Surrogate-model predictions

bixbyite In2O3 in Ia-3, one Hf atom in place of a host In atom next to a single Si atom replacing O by surrogate HSE06 (remark: shallow levels aren't counted) -> +3/+1 charge-state transition energy above the VBM 1.75 eV
argutite (GeO2), one Sc atom in place of a host Ge atom as a nearest neighbour of one Ba atom in place of a host Ge atom by surrogate HSE06 -> binding energy, neutral complex from neutral partners 1.12 eV
monoclinic HfO2, complex of substitutional lutetium on the hafnium sublattice and a vacant hafnium site by ML-HSE06 -> binding energy of the -1 complex 0.25 eV
zinc-blende SiGe in F-43m, O on Si's site next to interstitial vanadium (V, which isn't a vacancy), an ordered alloy by ML-predicted HSE06 (remark: shallow levels aren't counted) -> trap level Et − Ev (−1/0) 0.87 eV
MgO in Fm-3m, vacancy-mediated yttrium diffusion, rock-salt, on Mg's site, paired with a vacancy of Mg, charge -1 by ML-estimated r2SCAN -> migration barrier 2.79 eV
alpha-Al2O3 in R-3c, Ba_Al-N_O complex by ML-predicted HSE06 (remark: shallow levels aren't counted) -> (+2/0) level measured from the valence band maximum 2.03 eV
ZnSe in F-43m, migration of interstitial bromine, zinc-blende, charge +1 by ML-predicted r2SCAN -> activation energy for migration 0.59 eV
monoclinic zirconium dioxide, vanadium interstitial adjacent to an oxygen self-interstitial by ML-hybrid DFT (HSE06) (remark: shallow levels aren't counted) -> transition level above valence band (+3/+1) 1.64 eV
rutile TiO2, interstitial Mo in charge state +3 by ML-r2SCAN -> energy barrier for diffusion (excluding formation) 1.82 eV
In0.5Ga0.5As, with In and Ga in alternate (001) planes (the real alloy is mostly random), Be replacing a Ga atom beside Al in place of one In atom by surrogate HSE06 -> binding energy (positive if they attract) (between neutral defects) -0.06 eV
α-quartz SiO2, Mg in place of one Si atom next to an extra, interstitial O atom by surrogate HSE06 -> association energy for Mg_Si(0) + O_i(0) → Mg_Si–O_i(0) 2.5 eV
beta-Si3N4, nearest-neighbor pair of a Mn atom at an interstitial site and Al at a Si site by ML-HSE06 -> binding energy (Fermi level at the valence band's top) 1.53 eV
rhombohedral LaAlO3, substitutional Mn on the Al sublattice next to a vacant O site by ML-estimated HSE06 -> binding energy (positive if they attract) (Mn_Al(+2) + v_O(+2) → Mn_Al–v_O(+4)) -0.27 eV
Si2N2O in Cmc21, Hf occupying one Si site immediately neighbouring N on the O sublattice by estimated HSE06 (remark: shallow levels aren't counted) -> +2/0 thermodynamic level below the CBM 5.97 eV
fluorite CaF2, interstitially diffusing S [+2] by ML-estimated HSE06 -> migration barrier 1.53 eV
bulk hexagonal BN, nearest-neighbour configuration of an interstitial Fe atom and Ti at a site normally held by B by ML-predicted HSE06 (remark: shallow levels aren't counted) -> +3/+2 charge-state transition energy above the VBM 0.07 eV
wurtzite AlN, Fe substituting for Al next to the K interstitial by surrogate HSE06 -> fixed-charge binding energy (q = 0) 1.03 eV
InGaZnO4 in P2/m, B occupying one In site and substitutional B on the In site side by side, an ordered alloy by ML-estimated HSE06 (remark: shallow levels aren't counted) -> +2/+1 thermodynamic level (from VBM) 0.49 eV
HfSiO4 in I41/amd, Zr on Si's site next to interstitial F by ML-predicted HSE06 -> binding energy of the pair in charge state +1 0.79 eV
wurtzite GaN in P63mc, first-neighbour pair formed by substitutional F on the N site and the Re_Ga substitutional defect by estimated HSE06 (remark: shallow levels aren't counted) -> CBM-referenced depth of ε(+4/+3) 2.66 eV
3C-SiC, interstitial vanadium diffusion, +2 charge state by ML-estimated r²SCAN -> migration barrier 2.8 eV
diamond cubic Si in Fd-3m, Cl atom at an interstitial site beside Ag in place of one Si atom by ML-HSE06 (remark: shallow levels aren't counted) -> location of ε(0/-1) above the valence band edge 0.9 eV
Hf0.5Zr0.5O2 in hafnia's polar orthorhombic form, with Hf and Zr in alternate (001) planes, 1NN complex of Si occupying one Zr site with Ga substituting for Zr by surrogate HSE06 -> binding energy (positive if they attract) (Ga_Zr(-1) + Si_Zr(-2) → Ga_Zr–Si_Zr(-3)) 0.21 eV
GaP, Ca on interstitial sites in the +2 charge state, zinc-blende by surrogate HSE06 -> migration barrier 1.42 eV
SnO, diffusing S interstitials in the 0 charge state, tetragonal by ML-estimated HSE06 -> migration enthalpy 0.91 eV
rutile SnO2 in P42/mnm, complex of a C_O substitution and K in place of one Sn atom by ML-HSE06 (remark: shallow levels aren't counted) -> transition level for +2/+1 relative to the VBM 1.93 eV
antiferrodistortive SrTiO3, Mg-on-Sr substitution immediately neighbouring the P-on-O substitution by surrogate HSE06 -> binding energy (positive if they attract) (Mg_Sr(0) + P_O(+1) → Mg_Sr–P_O(+1)) 0.66 eV
C-type Sc2O3, extra, interstitial C atom beside a missing O atom by ML-HSE06 (remark: shallow levels aren't counted) -> position of the -1/-2 level above the VBM 5.38 eV
β-Ga2O3, Mo at a Ga site next to a Li interstitial by ML-estimated HSE06 -> pair binding energy at total charge +1 0.08 eV
bulk 2H-WS2, Li on W's site next to Ta on W's site by surrogate HSE06 -> binding energy evaluated at the valence band's top 0.49 eV